Formula  Space group  Case  Theory  Remark  Result
orthorhombic V5Sb  Cmmm, No. 65  -  ML-r²SCAN  -  solar energy absorption of an opaque layer 41.6 %
Pnnm FeAs2(010) on P213 ZrOSe(110)  -  -  ML-r2SCAN+rVV10 with HSE06 band edges  -  Ec(FeAs2) - Ec(ZrOSe) -0.77 eV
orthorhombic CaLa4Sb5  Immm, No. 71  -  ML-r2SCAN+rVV10  -  elastic constant C12 26 GPa
orthorhombic AgTaP2O6(P2O7)  P2_12_12_1, No. 19  point defect H_{i}  ML-r2SCAN, against HSE06's band edges  -  ionization energy of the deepest defect level, measured from the nearer band edge 1.21 eV
orthorhombic Ba2Al4Ga5  Fmmm, No. 69  -  ML-r²SCAN  -  unscreened plasma energy (minimum over polarisation directions) 3.43 eV
Y2Ca2Ga  C2/c  -  ML-r²SCAN  -  bulk resistivity × electron mean free path 45.7 ×10⁻¹⁶ Ω m²
tetragonal Ba5Sc4CdTe11  I4mm, No. 107  -  ML-r2SCAN+rVV10  -  Young's modulus 55 GPa
Sr2AlAsO6  I4/m  Sn on O's site, in the growth that favours it most  ML-r2SCAN with HSE06 band edges  further charges may be stable  defect formation energy ΔHD,q (q = +1, EF = EV) 4.58 eV